Machine-learning estimates, not calculations

| Compound | Space group | System | Method | Result |
|---|---|---|---|---|
| wurtzite ZnO | P63mc | C on Zn's site next to N on O's site | surrogate HSE06 | pairing energy for C_Zn (q = +2) + N_O (q = -1) → (C_Zn–N_O) (q = +1) (energy cost of separating the pair) 2.56 eV |
| cubic Si | Fd-3m | diffusion of Si-site Co via Si vacancies, diamond-cubic, q = +1 | ML-predicted HSE06 | migration barrier 1.43 eV |